Values estimated by a neural network (not calculations):

Ba2BiInS5 (Cmc21, orthorhombic), H interstitial defect (H_i), in the growth limit that most favours this defect by ML-r2SCAN+rVV10 with HSE06 band edges (remark: further charges may be stable) => defect formation enthalpy with the Fermi energy at midgap 1.11 eV
RbPt2S3 (R-3m, rhombohedral), P atom occupying a S lattice site (P_S), in the growth limit that most favours this defect by ML-r2SCAN with HSE06 band edges (remark: further charges may be stable) => defect formation enthalpy with the Fermi energy at midgap 1.29 eV